All results below come from a machine-learned surrogate that estimates what the named method would give; none is a calculation or measurement. Some random noise has been added.

We consider Sb on the Si sublattice at the interface between TiC (rock salt) and Si(111) (remark: an idealized interface), for which the surrogate r2SCAN minimum segregation energy (interface minus semiconductor interior, at the most favourable site) is -1.0 eV.
For a single Zr interstitial placed at the amorphous ErLaO3-on-Si(001) interface (remark: an idealized interface; a learned potential made the glass), surrogate r2SCAN gives the segregation energy as -5.4 eV.
For the segregation energy (minimum dopant energy over interface sites minus its energy within the semiconductor) of one B atom in place of a host Si atom placed at the Lu-on-Si(111) interface (remark: an idealized interface), surrogate r2SCAN yields -1.1 eV.
If you need the segregation energy (final minus initial energy as the dopant leaves the semiconductor interior for the best interface site) for an interface between Pt2Sn3 and Si(110) containing Li at an interstitial site (remark: an idealized interface), surrogate r2SCAN gives about -1.1 eV.
For the Ir2Si/Si(110) interface with an interstitial S atom (remark: an idealized interface), we find the surrogate r2SCAN segregation energy (dopant energy at the best interface site minus that inside the semiconductor) to be about -1.6 eV.
Estimated dopant segregation energy (best interface site relative to the semiconductor interior, negative if the interface is preferred) for B occupying one Si site at the interface between HfGe2 (C49) and Si(110) (remark: an idealized interface) (surrogate r2SCAN): about -0.8 eV.
In the case of the Zn interstitial at the boundary between Ge(001) and a film of Ag (remark: an idealized interface), the interface segregation energy (referenced to the dopant inside the semiconductor, negative if the best interface site attracts it) from surrogate r2SCAN is about -1.6 eV.
Our surrogate r2SCAN estimate of the segregation energy (negative when the best interface site is more stable than a site inside the semiconductor) for Mg occupying one Si site at the interface that Si(001) forms with amorphous Ga0.9Al0.1O1.5 (remark: an idealized interface; a learned potential made the glass) is about -0.6 eV.
As for In occupying one Si site at the boundary between Si(110) and a film of CaSi (CrB type) (remark: an idealized interface), the segregation energy per dopant atom with surrogate r2SCAN comes out at -0.7 eV.
